ML estimates for materials that may not exist (not first-principles results):

Compound & Functional & Remark & Formation energy [eV/atom] \\
\hline
Ti57Sn29Hf5Si9 amorphous alloy (at.%) & ML-r²SCAN & a learned potential made the glass & -0.2 \\
amorphous Hf52Zr31Mo17 oxide & ML-r2SCAN+rVV10 & a learned potential made the glass & -3.4 \\
amorphous Fe68Si19Y13 oxide & ML-r2SCAN+rVV10 & a learned potential made the glass & -2.6 \\
a-(B2O3)0.233(SiO2)0.45(Al2O3)0.163(P2O5)0.155 & ML-r2SCAN+rVV10 & a learned potential made the glass & -2.7 \\
Co52Al35Zr13 amorphous alloy (at.%) & ML-r²SCAN & a learned potential made the glass & -0.2 \\
amorphous W44N16H33Zr7 at 1.893 g/cm³ & ML-r2SCAN+rVV10 & a learned potential made the glass & 0.0 \\
amorphous Te40Zn22Sn21Ga17 oxide & ML-r2SCAN+rVV10 & a learned potential made the glass & -1.5 \\
a-(ZnO)0.45(MgO)0.367(In2O3)0.183 & ML-r2SCAN+rVV10 & a learned potential made the glass & -2.0 \\
a-B0.47Si0.44Ta0.09O1.431N0.253 & ML-r2SCAN+rVV10 & a learned potential made the glass & -2.5 \\
a-(Ta2O5)0.319(HfO2)0.454(Bi2O3)0.099(TiO2)0.128 & ML-r2SCAN+rVV10 & a learned potential made the glass & -3.1 \\
a-Sb17Te8Se54S21 (at.%) & ML-r2SCAN+rVV10 & a learned potential made the glass & 0.0 \\
a-(HfO2)0.48(SiO2)0.402(B2O3)0.117 & ML-r2SCAN+rVV10 & a learned potential made the glass & -3.2 \\
a-Al0.47Si0.25Y0.15B0.13O0.666N0.64 & ML-r2SCAN+rVV10 & a learned potential made the glass & -2.2 \\
a-Ca71Si14H15 (at.%, mass density 1.552 g cm⁻³) & ML-r2SCAN+rVV10 & a learned potential made the glass & -0.2 \\
a-(HfO2)0.536(SiO2)0.351(TiO2)0.082(Nb2O5)0.031 & ML-r2SCAN+rVV10 & a learned potential made the glass & -3.4 \\
amorphous Hf50Al26Ti24 oxide & ML-r2SCAN+rVV10 & a learned potential made the glass & -3.5 \\
amorphous Hf72Nb28 & ML-r²SCAN & a learned potential made the glass & 0.1 \\
a-C61H39 (mass density 2.759 g cm⁻³) & ML-r2SCAN+rVV10 & a learned potential made the glass & 0.3 \\
a-(Y2O3)0.25(SiO2)0.45(ZrO2)0.3 & ML-r2SCAN+rVV10 & a learned potential made the glass & -3.5 \\
amorphous Se30Ge39Te31 & ML-r2SCAN+rVV10 & a learned potential made the glass & 0.0 \\
a-(ZnO)0.639(In2O3)0.265(Al2O3)0.095 & ML-r2SCAN+rVV10 & a learned potential made the glass & -1.9 \\
a-Sb19Te74S7 (at.%) & ML-r2SCAN+rVV10 & a learned potential made the glass & 0.0 \\
amorphous Ge21Ga21Se28Te30 & ML-r2SCAN+rVV10 & a learned potential made the glass & -0.3 \\
a-Ge10P7Te83 (at.%) & ML-r2SCAN+rVV10 & a learned potential made the glass & 0.1 \\